A fitted model's guesses

Q: What does ML-r2SCAN+rVV10 give for I41md TaP(001) on Pnma BaSi2O5(100) (remark: this method failed a lab check)?
A: The ideal work of separation is 0.65 J/m².

Q: What does ML-HSE06 give for Hf-site Nb in Hf3GeO8 (I-42m) (remark: further charges may be stable)?
A: The ε(1+/0) − E_v is 3.67 eV.

Task: estimate the ML-r2SCAN+rVV10 result for cubic SrF2(111) with a TaN(10-10) (P-62m) overlayer (remark: this method failed a lab check).
Answer: ideal work of separation 1.34 J/m²

Task: estimate the ML-r2SCAN result for a neutral vacant C site in Sc2V5C5 (P-1) (carbon chemical potential at its upper limit).
Answer: E_f 1.78 eV

Q: What does ML-r2SCAN+rVV10 give for C18H15NO2 (P-1)?
A: The effective mass of holes is 9.0 m_e.

Task: estimate the ML-r2SCAN result for a (20-1)-oriented surface of KTe2O6 (C2/m).
Answer: γ_surf 0.45 J/m²

Task: estimate the ML-r2SCAN+rVV10 result for a Na(110) coating on spinel-structured ZnGa2O4(001) (remark: this method failed a lab check).
Answer: ideal work of separation 1.13 J/m²

Q: What does ML-r2SCAN+rVV10 with HSE06 band edges give for Pnma PdGe(111) on Pm-3m RbAu(110) (remark: this method failed a lab check)?
A: The Schottky barrier Φ_n is -0.04 eV.

Task: estimate the ML-r2SCAN result for a pair of Sb_W and W_Sb antisite defects in WSb (Cmmm) (charge: 0).
Answer: antisite pair formation energy (nearby sites) 3.12 eV

Task: estimate the ML-r2SCAN result for Ba2NiF6 (Cmce) (remark: without LO-TO splitting).
Answer: top zone-centre optical mode 514 cm⁻¹

Q: What does ML-r2SCAN+rVV10 give for a-CaInSnSiOx (Ca:In:Sn:Si = 43:35:13:9) (remark: a learned potential made the glass)?
A: The density (d) is 4.88 g/cm3.

Q: What does ML-r2SCAN give for Ca2MgO3 (P2/m)?
A: The effective mass of holes is 1.75 m_e.

Q: What does ML-r2SCAN give for Cr2AuC (R3m)?
A: The orientation-averaged linear expansion coefficient α(300 K) is 10.6 ppm/K.

Task: estimate the ML-r2SCAN+rVV10 result for a (11-1)-oriented surface of Y16O7TeF32 (P1).
Answer: γ_surf 0.85 J/m²

Q: What does ML-r2SCAN give for PtRhO4 (P2/m)?
A: The E_f is -0.76 eV per atom.

Task: estimate the ML-r2SCAN result for YScRu4SnGe (P23).
Answer: E_f -0.47 eV per atom